# Surrogate-model predictions for possibly hypothetical materials (not calculations)

Hf3Zn [I4/mmm] by ML-r²SCAN -> shear modulus μ 54 GPa
body-centered cubic W, dilute Bi impurity by ML-r²SCAN -> dissolution energy from the elemental solute 3.99 eV
CaCo2(AsO4)2 [P-1] by ML-HSE -> electronic part of the relative permittivity (εel) 3.13
K8Rb16ScFe7Cl6F42 [No. 4] by ML-r2SCAN+U and HSE06 -> static dielectric constant ε0 7.6
C17H17N3O3 [P-1], (132) surface by ML-r2SCAN+rVV10 -> surface formation energy 0.14 J/m²
amorphous B47Si33O13H7 at 2.458 g/cm³ by ML-r2SCAN+rVV10 (remark: a learned potential made the glass) -> per-atom formation energy -0.24 eV per atom
Li2AcPO [No. 63], neutral Va_O, O-rich chemical potentials by ML-r²SCAN -> formation energy 6.83 eV
SrAg2RuF8 [P2/m] by ML-r²SCAN -> effective hole mass 9.2 m₀
Ca3Al2Si3O12 [Ia-3d], Pr on Ca's site by ML-r2SCAN with HSE06 band edges (remark: further charges may be stable; 4f levels left out) -> (0/-1) acceptor level above the valence band 6.99 eV
Co15Ni2Os3Ru [No. 12] by ML-GGA-PBEsol -> bulk resistivity at room temperature 28.8 μΩ-cm
Hf3Fe2Ge3Sn3 [No. 44] by ML-r²SCAN -> bulk elastic modulus 109 GPa
CaMg4Rh2 [No. 136] by ML-r²SCAN -> plasma frequency ωp 4.42 eV
Tb4Sn9Ge3Pt [Im-3m] by ML-r2SCAN, quasi-harmonic to first order -> direction-averaged linear expansion coefficient αL(300 K) computed with the r2SCAN functional 16.7 10⁻⁶/K
amorphous Sr55C45 oxide by ML-r2SCAN+rVV10 (remark: a learned potential made the glass) -> per-atom formation energy -2.87 eV per atom
non-crystalline Ta2O5-SiO2-Al2O3 (33.1 mol% Ta2O5 and 10.8 mol% Al2O3, balance SiO2) by ML-r2SCAN+rVV10 (remark: a learned potential made the glass) -> mass density 4.88 g/cc
Sb on InAlAs2(001) by ML-r²SCAN -> γ_int 0.59 J/m²
Ca2Zr2Ga4Sn8Pd [P-4m2] by ML-r²SCAN -> shear modulus μ 34.4 GPa
Ti3NbCo [No. 12], (20-1)-oriented surface by ML-r²SCAN -> WF 3.74 eV
Ca2BeS3 [Fdd2] by ML-r²SCAN -> electron effective mass m* 0.65 m₀
non-crystalline ZrO2/Al2O3-doped SiO2 (19 mol% ZrO2 and 5.8 mol% Al2O3) by ML-r2SCAN+rVV10 (remark: a learned potential made the glass) -> tensile modulus 71 GPa
Ta2B (001) covered by Cu3Sn (100) by ML-r2SCAN+rVV10 (remark: this method failed a lab check) -> work of separation W_sep 3.88 J/m²
non-crystalline Ta0.73Al0.27OxNy (N/(N+O) = 0.2) by ML-r2SCAN+rVV10 (remark: a learned potential made the glass) -> mass density 7.30 g/cc
RbAgRe2O8 [No. 12] by ML-r²SCAN -> electron effective mass m* 4.1 m₀
SrAgSF [P4/nmm] by ML-r2SCAN+rVV10 -> isotopically pure average lattice thermal conductivity at 300 K (r2SCAN, BTE) 1.50 W/(m K)
GaCo3B2O8 [No. 167] by ML-r2SCAN+U (remark: without LO-TO splitting) -> highest Γ-point phonon frequency 1231 cm^-1
CsCeAgS3 [P321] by ML-r2SCAN+rVV10 -> bulk elastic modulus 36.3 GPa
UPt2Al [P63/mmc], (10-12) surface by ML-r²SCAN -> surface formation energy 1.60 J/m²
non-crystalline Ge42Se47Si5Te6 by ML-r2SCAN+rVV10 (remark: a learned potential made the glass) -> per-atom formation energy -0.13 eV per atom
CHB [P4/nmm] by ML-HSE -> estimated band-gap energy 2.62 eV
interface between TiIr3 and GaN (0001) by ML-r2SCAN with HSE06 band edges (remark: this method failed a lab check) -> φBn 1.17 eV
InSe (0001) (P-6m2)/GaSb (110) interface, coincidence cell 3 by ML-r2SCAN+rVV10 with HSE06 band edges -> valence band offset of InSe with respect to GaSb -1.02 eV
Rb2PtSe2 [No. 71], pair of Rb_Pt and Pt_Rb antisite defects, charge: 0 by ML-r2SCAN+rVV10 -> close anti-site pair energy 3.12 eV